These calculated values have been blurred a little, so none is exact

polar orthorhombic HfO2, Si on Hf's site next to interstitial O by approximate HSE06 => binding energy (positive if they attract) (Si_Hf(+1) + O_i(0) → Si_Hf–O_i(+1)) 0.89 eV
α-Al2O3, Hf-on-Al substitution and an empty O lattice site on neighbouring sites by approximate HSE06 => fixed-charge binding energy (q = +3) -1.34 eV